Values estimated by a neural network for real and hypothetical materials (not calculations).

ML-r2SCAN meta-GGA run on Ag3NbSeO3 (space group R3c, #161), neutral point defect Va_{Nb}, Nb-rich finished: formation energy = 10.09 eV
ML-r2SCAN with HSE06 band edges run on scandium on 4H-SiC(000-1) (remark: this method failed a lab check) finished: electron barrier = 1.08 eV